1. Ag2HgSnTe2S2(110) surface (Fmm2, No. 42): ML-r2SCAN+rVV10 surface energy 0.38 J m-2
2. BaMgHg3TeO4 (P3), (0001) surface: ML-r2SCAN+rVV10 surface energy 0.43 J m-2
3. Ta8WMo2(100) surface (C2/m, No. 12): ML-r2SCAN+D4 surface energy 3.14 J m-2
4. C6H6ClNO2 (Pccn), (010) surface: ML-r²SCAN surface energy 0.07 J m-2